Read every value below as a machine-learned estimate of what the stated method would give, not as a calculation or measurement. Some random noise has been added.

Q: What is the estimated HSE06 pairing energy (isolated neutral defects minus neutral pair, positive if bound) for the 1NN complex of Zr substituting for Te with a single S atom replacing Mo in monolayer MoTe2? A: 3.1 eV.
Property: defect binding energy (pair and separate parts all uncharged, positive means bound); system: a pair of adjacent defects in zinc-blende AlAs comprising O at an interstitial site and C occupying one As site; estimated HSE06 value: 0.8 eV.
We report the estimated HSE06 binding energy for the nearest-neighbour configuration of the Fe adatom and the Co adatom in monolayer MoS2 (remark: all defects neutral) as about 2.1 eV.
For reference, the estimated HSE06 binding energy (neutral pair relative to its separate neutral parts, positive if bound) for the Na_i defect and the N_i defect in adjacent positions in the Y2O3 lattice is 3.9 eV.
The estimated HSE06 functional places the defect-defect binding energy for C at an interstitial site with the C-on-O substitution as its nearest neighbour in TiO2 (P42/mnm) (remark: all defects neutral) at 2.4 eV.
